Machine-learning estimates for possibly hypothetical materials (not simulated directly)

| compound | symmetry | method | elastic constant C12 [GPa] |
|---|---|---|---|
| Ba3Pt4Si2 | C2/m | ML-DFT (r2SCAN) | 56 |
| V3Zn9GaCo | P3m1 | ML-DFT (r2SCAN) | 77 |
| Hf2Sc3Mn4Si4 | Cmm2 | ML-DFT (r2SCAN) | 56 |
| Cu5Au4 | #139 | ML-DFT (r2SCAN) | 109 |
| ZrAu5Ga | #123 | ML-DFT (r2SCAN) | 114 |
| thallium antimonide | #225 | ML-r²SCAN+rVV10 | 30 |
| NiZnZrO4 | #74 | ML-DFT (r2SCAN) | 107 |
| HgMg | P21/m | ML-DFT (r2SCAN) | 41 |
| Zr6Sc4GaSnN6 | #187 | ML-DFT (r2SCAN) | 95 |
| TaZn2In | #123 | ML-DFT (r2SCAN) | 91 |
| Y4Zn3In | #166 | ML-DFT (r2SCAN) | 41 |
| Mg5FAu4 | #123 | ML-DFT (r2SCAN) | 79 |
| Ba3CrTi2O9 | #12 | ML-r²SCAN+U | 95 |
| Pr3Mn2CuSi3 | #62 | ML-DFT (r2SCAN) | 42 |
| InCuPS3 | #31 | ML-DFT (r2SCAN) | 24 |
| Y4AlSi3 | #25 | ML-DFT (r2SCAN) | 65 |